Surrogate-model predictions

Within surrogate r²SCAN+rVV10, an indium(110)/Fe3Al2Si3(001) stack (remark: this method failed a lab check: work of separation) is found to have a work of separation of 2.38 J/m².

hafnium(0001)/Al-terminated aluminum diboride (0001) was studied in surrogate r²SCAN+rVV10 (remark: this method has passed no lab check, and failed one on pairs that react), where its work of separation equals 3.78 J/m².

Within surrogate r²SCAN+rVV10, Ni(001) on LiGaO2(100) (β-NaFeO2 structure) (remark: this method failed a lab check: a work of adhesion's change between two substrates) is found to have a work of separation of 2.2 J/m².

Within surrogate r²SCAN+rVV10, Cmm2 V2MoO8(010) on Fm-3m Rb2S(110) is found to have a work of separation of 0.77 J/m².

sodium(110)/yttrium disilicate (110) was studied in surrogate r²SCAN+rVV10 (remark: this method failed a lab check: a work of adhesion's change between two substrates), where its work of separation equals 0.65 J/m².

a tin disulfide (0001)/indium nitride (11-20) stack was studied in surrogate r²SCAN+rVV10, where its work of separation equals 0.38 J/m².

Within surrogate r²SCAN+rVV10, Pm-3m LuPd(111) on P-3m1 SnS2(0001) (remark: this method failed a lab check: work of separation) is found to have a work of separation of 3.55 J/m².

a TiRe(110)/Co2Al9(101) stack was studied in surrogate r²SCAN+rVV10, where its work of separation equals 4.29 J/m².

a Ta2GaC(0001)/titanium trialuminide (001) stack was studied in surrogate r²SCAN+rVV10, where its work of separation equals 4.74 J/m².

I4/mcm Mo5Si3(110) on R-3m YOF(0001) was studied in surrogate r²SCAN+rVV10 (remark: this method failed a lab check: work of separation), where its work of separation equals 0.73 J/m².

a tungsten disulfide (0001)/magnesium silicon nitride (010) stack was studied in surrogate r²SCAN+rVV10, where its work of separation equals 0.35 J/m².

Within surrogate r²SCAN+rVV10, tungsten(110)/lanthanum indate (001) (remark: this method failed a lab check: a work of adhesion's change between two substrates) is found to have a work of separation of 2.75 J/m².

a trivanadium silicide (100)/pentavanadium trisilicide (100) stack was studied in surrogate r²SCAN+rVV10, where its work of separation equals 5.04 J/m².

Fm-3m PbS(100) on C2/m Ga4GeO8(20-1) was studied in surrogate r²SCAN+rVV10, where its work of separation equals 0.4 J/m².

P4/nmm CaHI(001) on Pnma LaLuO3(001) was studied in surrogate r²SCAN+rVV10, where its work of separation equals 0.35 J/m².

an indium(101)/strontium nitride iodide (0001) stack was studied in surrogate r²SCAN+rVV10 (remark: this method failed a lab check: work of separation), where its work of separation equals 0.26 J/m².

a LiGa(100)/ScPtSb(100) stack was studied in surrogate r²SCAN+rVV10 (remark: this method failed a lab check: work of separation), where its work of separation equals 2.03 J/m².

Within surrogate r²SCAN+rVV10, Fm-3m CaF2(111) on F-43m CuCl(111)A is found to have a work of separation of 0.29 J/m².

Within surrogate r²SCAN+rVV10, an YAg(110)/tetragonal hafnium oxide (100) stack (remark: this method failed a lab check: work of separation) is found to have a work of separation of 2.58 J/m².

P63/mmc Cr2AlC(0001) on Fm-3m HoN(100) was studied in surrogate r²SCAN+rVV10 (remark: this method failed a lab check: work of separation), where its work of separation equals 2.95 J/m².

Within surrogate r²SCAN+rVV10, a gadolinium vanadate (100)/lutetium niobate (22-1) stack is found to have a work of separation of 1.33 J/m².

Within surrogate r²SCAN+rVV10, a HfRu(100)/Ca3AsN(100) stack (remark: this method failed a lab check: work of separation) is found to have a work of separation of 1.78 J/m².

a Ti5Al2C3(0001)/cubic cadmium sulfide (111)A stack was studied in surrogate r²SCAN+rVV10 (remark: this method failed a lab check: work of separation), where its work of separation equals 3.5 J/m².

Within surrogate r²SCAN+rVV10, a Ti2AlC(0001)/TiW(100) [bcc (100)] stack is found to have a work of separation of 3.7 J/m².

Within surrogate r²SCAN+rVV10, P-3m1 Sc2C(0001) on P-3m1 Ba5Ta4O15(0001) (remark: this method failed a lab check: work of separation) is found to have a work of separation of 1.45 J/m².

a lanthanum bismuthide (100)/ScRh3(111) stack was studied in surrogate r²SCAN+rVV10, where its work of separation equals 2.29 J/m².

Within surrogate r²SCAN+rVV10, a molybdenum phosphide (10-11)/titanium monoboride (101) stack is found to have a work of separation of 4.16 J/m².

Within surrogate r²SCAN+rVV10, a Sc4C3(100)/potassium tetrachloroplatinate (001) stack is found to have a work of separation of 2.05 J/m².

Within surrogate r²SCAN+rVV10, a Ni3Sn4(100)/silver tetrafluoroaurate (110) stack (remark: this method failed a lab check: work of separation) is found to have a work of separation of 1.65 J/m².

a hafnium dihydride (101)/pentatantalum trisilicide (110) stack was studied in surrogate r²SCAN+rVV10, where its work of separation equals 3.13 J/m².

Within surrogate r²SCAN+rVV10, a niobium monoxide (100)/aluminum antimonide (100) stack (remark: this method failed a lab check: work of separation) is found to have a work of separation of 2.63 J/m².

Within surrogate r²SCAN+rVV10, a cobalt monosilicide (100)/HfRu(110) stack is found to have a work of separation of 4.16 J/m².